Formula	Symmetry	Case	Theory	Remark	Result
1L GaTe contacted by Tl (0001)	-	-	ML-r2SCAN+rVV10 with HSE06 band edges	this method failed a lab check	Schottky barrier Φ$_{n}$ 0.3 eV
MgRh$_{2}$Ca$_{6}$	Immm	neutral vacancy on the Mg sublattice, Mg-rich chemical potentials	ML-DFT (r2SCAN)	-	ΔE$_{f}$ 0.8 eV